These calculated values have been blurred a little, so none is exact

1. 4H-SiC, O interstitial neighboring the H interstitial (Oᵢ–Hᵢ): approximate HSE06 association energy (> 0 is attractive) for EF = Ev + Eg/2 2.12 eV
2. alpha-quartz SiO₂ in P3₂21, trigonal, Hf substituting for Si neighboring B substituting for Si (Hf_Si–B_Si): approximate HSE06 association energy (> 0 is attractive) for B_Si¹⁻ + Hf_Si⁰ -> (B_Si-Hf_Si)¹⁻ -0.19 eV
3. bixbyite In2O3 in Ia-3, Sn on In's site next to Sn on In's site: approximate HSE06 association energy (> 0 is attractive) for n-type limit, EF = Ec -0.6 eV
4. C in Fd-3m, cubic, As substitutional neighboring an As substitutional (As_C–As_C): approximate HSE06 (remark: As_C–As_C(0) has rearranged away from the named sites; the host may rearrange around As_C–As_C(0); As_C–As_C(0) may not be converged) association energy (> 0 is attractive) for neutral pair from neutral constituents 0.33 eV